Neural-network predictions for materials that may not exist (not calculations).

Ti4HfB4 (I4/m, no. 87), (001) face | ML-RPBE | ΔE_CH3* (RPBE): -0.2 eV